Approximate values: calculated results with some random noise added.

The approximate r²SCAN+rVV10 with HSE06 band edges number for the hole barrier from Ca2Ge into Ag2SiO3 of the orthorhombic Ca2Ge(100)/orthorhombic Ag2SiO3(010) heterojunction is about 1.77 eV.
Based on approximate r²SCAN+rVV10 with HSE06 band edges, the hole barrier from Si2CN4 into RbErO2 for Aea2 Si2CN4(100) on R-3m RbErO2(10-14) (remark: 4f levels left out) is estimated at 0.12 eV.
For the hole barrier from Na3Sb into SrCaSi of P63/mmc Na3Sb(10-10) on Pnma SrCaSi(001), approximate r²SCAN+rVV10 with HSE06 band edges yields -0.87 eV.
For the tetragonal Si3Ge(112) [diamond structure (110)]/cubic NbRuSb(110) heterojunction, the hole barrier from Si3Ge into NbRuSb expected from approximate r²SCAN+rVV10 with HSE06 band edges is 0.30 eV.
We consider the tetragonal InGaAs2(112) [zincblende (110)]/tetragonal BaSrTi2O6(100) [perovskite (110)] heterojunction, for which the approximate r²SCAN+rVV10 with HSE06 band edges hole barrier from InGaAs2 into BaSrTi2O6 is about 3.3 eV.
The approximate r²SCAN+rVV10 with HSE06 band edges hole barrier from CdTe into SiGe for F-43m CdTe(110) on F-43m SiGe(110) is about -0.44 eV.
